Rough figures, taken from calculations and perturbed at random

## WSe2 [P63/mmc], Ga migration by the interstitial mechanism, bulk 2H, charge +1
approximate HSE06 results
remark: r2SCAN's barrier changed by -0.13 eV from the smaller supercell to the larger, so it may not be converged in the cell's size
long-range migration barrier (within the (0 0 1) plane): 1.56 eV

## hafnon, HfSiO4, interstitially diffusing B in charge state +3
approximate r2SCAN results
migration barrier (along [0 0 1]): 0.57 eV

## HfO2 [Pca21], Y on Hf's site next to a vacancy of O
approximate HSE06 results
binding energy (attraction positive) for Y_Hf(-1) + v_O(+1) → Y_Hf–v_O(0): 0.25 eV

## diamond cubic Si [Fd-3m], Sn on Si's site next to interstitial C
approximate HSE06 results
+1/0 thermodynamic level below the CBM: 0.83 eV